Estimates, from a fitted model

Columns: ML-estimated band gap [eV]; ML-estimated formation enthalpy [eV atom⁻¹]
Na2SiS3, 3.76 -1.23
Fe₂As₃InO₁₂, 2.47 -1.58
POAs, 2.42 -0.86
Cd₀.₂Al₂.₃₅Sb₀.₀₅Ag₀.₄Te₄, 1.56 -0.54
CsBr₀.₉₆Cl₀.₀₄, 7.07 -2.12
Na₅Nb₃AgBr₃O₁₈, 3.10 -1.49
Al₂Mn₂O₅, 4.68 -2.87
Cs3Er(PO4)2 [P-3m1], 6.91 -2.92
Sr₃Bi₂TeO₉, 2.56 -2.12
Sr₂Li₂ZrS₅, 2.48 -2.00
Fe₃LaScSe₆, 0.47 -1.14
Pr₂Sn₂Se₇, 0.93 -1.24
TlPO₃ (thallium(I) metaphosphate), 4.83 -2.00
Sr0.11Pb0.89Se, 0.46 -0.65
Ta3TlSe2O12, 3.69 -2.15
Cs₄Mg(SiTe₃)₂ [C2], 2.25 -0.95